Predictions of a model fitted to DFT for real and hypothetical materials (not calculations):

compound & functional & remark & n-type barrier height [eV] \\
\hline
LaPd3/Ga2AsP(110) Schottky contact & ML-r²SCAN with HSE06 band edges & this method failed a lab check & 1.16 \\
MoB on CdSe(0001) & ML-r²SCAN with HSE06 band edges & this method failed a lab check & -0.34 \\